These calculated values have been blurred a little, so none is exact

wurtzite GaN (space group P63mc), C on N's site next to Ca on Ga's site; approximate DFT-HSE06 (remark: C_N–Ca_Ga(+4) may not be converged; the host may rearrange around C_N(+3)); binding energy (positive if they attract) (Fermi level at the valence band's top) 3.71 eV
o-HfO$_{2}$ (space group Pca2$_{1}$), pair made of a silicon-on-hafnium substitution and a silicon-on-hafnium substitution ($\mathrm{Si_{Hf}}$–$\mathrm{Si_{Hf}}$); approximate DFT-HSE06; binding energy (positive if they attract) (Si_Hf(-1) + Si_Hf(-1) → Si_Hf–Si_Hf(-2)) 2.13 eV
monoclinic ZrO$_{2}$, pair made of a scandium-on-zirconium substitution and a magnesium-on-zirconium substitution ($\mathrm{Sc_{Zr}}$–$\mathrm{Mg_{Zr}}$); approximate DFT-HSE06; binding energy (positive if they attract) (Mg_Zr(0) + Sc_Zr(-1) → Mg_Zr–Sc_Zr(-1)) 0.4 eV